Compound  Symmetry  Functional  Result
Sr₂HfMg₃Ni₂O₁₀  P1  ML-HSE06, on the structure from r2SCAN  HSE06 electronic dielectric constant 4.5
strontium tellurate  Pbcn  ML-r²SCAN  optical permittivity ε_opt 3.1